At the ML-r2SCAN level, Sr2AlTiSi2O9Cl [P-1] shows a r2SCAN gap without the coupling of 3.50 eV.
According to ML-r2SCAN, Ti4Zn3Cd4Bi2C2O21 [Pba2] has a r2SCAN gap without the coupling of 2.09 eV.
According to ML-r2SCAN, Nb2O3(SO4)2 [R32] has a r2SCAN gap without the coupling of 2.96 eV.
At the ML-r2SCAN level, Bi3GaSe6 [R3m] shows a r2SCAN gap without the coupling of 0.69 eV.
At the ML-r2SCAN level, ZrCrO5 [C2/c] shows a r2SCAN gap without the coupling of 1.81 eV.
According to ML-r2SCAN, (NO)(CO2)(BF4) [P21/m] has a r2SCAN gap without the coupling of 2.84 eV.
At the ML-r2SCAN level, Cu2MnGeSe2S2 [Pmn21] shows a r2SCAN gap without the coupling of 0.93 eV.
According to ML-r2SCAN, Rb2Be(SeO3)2 [R-3m] has a r2SCAN gap without the coupling of 5.02 eV.
At the ML-r2SCAN level, Na2Cd3Cl8 [P-31m] shows a r2SCAN gap without the coupling of 4.34 eV.
According to ML-r2SCAN, NaSeF5 [Cc] has a r2SCAN gap without the coupling of 5.88 eV.
According to ML-r2SCAN, Ba2SnO4 [R-3] has a r2SCAN gap without the coupling of 3.53 eV.
At the ML-r2SCAN level, Sr3O2Cl2 [C2/m] shows a r2SCAN gap without the coupling of 3.57 eV.